Estimates from a network trained on simulations (not first-principles results)

[ML-r²SCAN+U] orthorhombic Ni3Se6O20 (Ccce), neutral O vacancy defect (Vac_O), oxygen-rich environment: formation enthalpy = 0.8 eV
[ML-DFT (r2SCAN)] hexagonal GaPdP (P6_3/mmc), neutral P vacancy defect (Vac_P), phosphorus-rich environment: formation enthalpy = 0.6 eV